1. Fm-3m LiH(100) on P63mc InN(11-20): ML-r2SCAN+rVV10 with HSE06 band edges conduction band discontinuity ΔE$_c$ (positive if higher in LiH) 2.84 eV
2. Pnma BaBr2(100) on I-42d CuInSe2(110), fit 2: ML-r2SCAN+rVV10 with HSE06 band edges conduction band discontinuity ΔE$_c$ (positive if higher in BaBr$_2$) 2.16 eV
3. anti-bixbyite Mg$_3$P$_2$(110) covered by tetragonal MgF$_2$(101): ML-r2SCAN+rVV10 with HSE06 band edges conduction band discontinuity ΔE$_c$ (positive if higher in MgF$_2$) 1.79 eV
4. Fm-3m LiH(100) on F-43m SiGe(110): ML-r2SCAN+rVV10 with HSE06 band edges conduction band discontinuity ΔE$_c$ (positive if higher in LiH) 1.32 eV
5. rhombohedral CaSnF$_6$(01-12) covered by perovskite CaSnO$_3$(001): ML-r2SCAN+rVV10 with HSE06 band edges conduction band discontinuity ΔE$_c$ (positive if higher in CaSnO$_3$) -0.73 eV
6. antiperovskite Sr$_3$BiN(100) covered by ferroelectric orthorhombic ZrO$_2$(100): ML-r2SCAN+rVV10 with HSE06 band edges conduction band discontinuity ΔE$_c$ (positive if higher in ZrO$_2$) 0.68 eV
7. Fm-3m ZrO2(111) on Pmc21 ScAlN2(010) [wurtzite (10-10)]: ML-r2SCAN+rVV10 with HSE06 band edges conduction band discontinuity ΔE$_c$ (positive if higher in ZrO$_2$) -1.05 eV
8. tetragonal Ba$_2$ZrO$_4$(001) covered by 2H-AgAlO$_2$(10-10): ML-r2SCAN+rVV10 with HSE06 band edges conduction band discontinuity ΔE$_c$ (positive if higher in AgAlO$_2$) -2.78 eV
9. Pnma CaSc2O4(001) on I-42d AgAlSe2(101): ML-r2SCAN+rVV10 with HSE06 band edges conduction band discontinuity ΔE$_c$ (positive if higher in CaSc$_2$O$_4$) 0.97 eV
10. trigonal La$_2$O$_2$Se(01-11) covered by rhombohedral RbLaO$_2$(10-14): ML-r2SCAN+rVV10 with HSE06 band edges conduction band discontinuity ΔE$_c$ (positive if higher in RbLaO$_2$) 0.57 eV
11. tetragonal AgGaS$_2$(110) covered by hexagonal MoTe$_2$(0001): ML-r2SCAN+rVV10 with HSE06 band edges conduction band discontinuity ΔE$_c$ (positive if higher in MoTe$_2$) 0.10 eV
12. cubic HfS$_2$(111) covered by cubic ScF$_3$(110): ML-r2SCAN+rVV10 with HSE06 band edges conduction band discontinuity ΔE$_c$ (positive if higher in ScF$_3$) 2.09 eV
13. Fm-3m CaO(100) on Fm-3m Li2O(111), fit 2: ML-r2SCAN+rVV10 with HSE06 band edges conduction band discontinuity ΔE$_c$ (positive if higher in CaO) -1.22 eV
14. GaSe(0001) [P6$_3$/mmc] covered by monoclinic Nb$_2$O$_5$(111): ML-r2SCAN+rVV10 with HSE06 band edges conduction band discontinuity ΔE$_c$ (positive if higher in Nb$_2$O$_5$) -0.32 eV
15. orthorhombic Bi$_2$GeO$_5$(110) covered by cubic NaCl(100), coincidence cell 3: ML-r2SCAN+rVV10 with HSE06 band edges conduction band discontinuity ΔE$_c$ (positive if higher in NaCl) 2.40 eV
16. C2221 Y3TaO7(100) on P42/mnm GeO2(100): ML-r2SCAN+rVV10 with HSE06 band edges conduction band discontinuity ΔE$_c$ (positive if higher in Y$_3$TaO$_7$) 3.45 eV
17. hexagonal CuAlO$_2$(10-10) covered by trigonal SrZn$_2$P$_2$(0001): ML-r2SCAN+rVV10 with HSE06 band edges conduction band discontinuity ΔE$_c$ (positive if higher in SrZn$_2$P$_2$) -0.30 eV
18. tetragonal SrO$_2$(001) covered by cubic NaF(100), coincidence cell 2: ML-r2SCAN+rVV10 with HSE06 band edges conduction band discontinuity ΔE$_c$ (positive if higher in NaF) 1.34 eV
19. R-3m NaScO2(10-14) on I4/mmm Ca4Bi2O(001): ML-r2SCAN+rVV10 with HSE06 band edges conduction band discontinuity ΔE$_c$ (positive if higher in NaScO$_2$) 0.75 eV
20. cubic CdTe(111)B covered by cubic K$_2$Se(111), coincidence cell 2: ML-r2SCAN+rVV10 with HSE06 band edges conduction band discontinuity ΔE$_c$ (positive if higher in K$_2$Se) 1.01 eV
21. cubic BaS(100) covered by cubic SrCl$_2$(110): ML-r2SCAN+rVV10 with HSE06 band edges conduction band discontinuity ΔE$_c$ (positive if higher in SrCl$_2$) 1.43 eV
22. Fm-3m K2SiF6(110) on P63/mmc BN(0001): ML-r2SCAN+rVV10 with HSE06 band edges conduction band discontinuity ΔE$_c$ (positive if higher in K$_2$SiF$_6$) 0.89 eV
23. P-4m2 AlInP2(001) [zincblende (100)] on P42/ncm AuI(001): ML-r2SCAN+rVV10 with HSE06 band edges conduction band discontinuity ΔE$_c$ (positive if higher in AlInP$_2$) 0.47 eV
24. orthorhombic BaTiO$_3$(010) covered by rhombohedral CuInO$_2$(01-12): ML-r2SCAN+rVV10 with HSE06 band edges conduction band discontinuity ΔE$_c$ (positive if higher in CuInO$_2$) 0.08 eV
25. rhombohedral BaTiO$_3$(11-20) covered by tetragonal Ba$_2$ZrO$_4$(001): ML-r2SCAN+rVV10 with HSE06 band edges conduction band discontinuity ΔE$_c$ (positive if higher in Ba$_2$ZrO$_4$) 2.24 eV
26. monoclinic Ga$_2$O$_3$(100) covered by rhombohedral InSe(0001): ML-r2SCAN+rVV10 with HSE06 band edges conduction band discontinuity ΔE$_c$ (positive if higher in InSe) -0.69 eV
27. Pnma LaFeO3(100) on Pnma NdBO3(101): ML-r2SCAN+rVV10 with HSE06 band edges (remark: 4f levels left out) conduction band discontinuity ΔE$_c$ (positive if higher in LaFeO$_3$) -2.00 eV
28. trigonal La$_2$O$_2$S(01-11) covered by orthorhombic GaO$_2$H(100): ML-r2SCAN+rVV10 with HSE06 band edges conduction band discontinuity ΔE$_c$ (positive if higher in GaO$_2$H) -0.64 eV
29. P63/mmc Li3As(0001) on R-3m KPrS2(0001): ML-r2SCAN+rVV10 with HSE06 band edges (remark: 4f levels left out) conduction band discontinuity ΔE$_c$ (positive if higher in Li$_3$As) 0.09 eV
30. Aea2 Si2CN4(100) on I-42d SiO2(100): ML-r2SCAN+rVV10 with HSE06 band edges conduction band discontinuity ΔE$_c$ (positive if higher in Si$_2$CN$_4$) 0.18 eV
31. chalcopyrite AgAlTe$_2$(110) covered by rock-salt KI(100): ML-r2SCAN+rVV10 with HSE06 band edges conduction band discontinuity ΔE$_c$ (positive if higher in KI) 1.09 eV
32. P-421m BaSe3(001) on I41/amd HfSiO4(100): ML-r2SCAN+rVV10 with HSE06 band edges conduction band discontinuity ΔE$_c$ (positive if higher in BaSe$_3$) -2.81 eV